Estimated by a model fitted to DFT

With ML-r²SCAN+rVV10, we obtain for Rh(111) on top of MoO2(−101) (remark: this method has passed no lab check, and failed one on pairs that react) a work of separation of 1.87 J/m².
Calculations on B2 NdZn(100)/matlockite-type PbBrF(001) with ML-r²SCAN+rVV10 (remark: this method failed a lab check: work of separation) yield a work of separation of 1.33 J/m².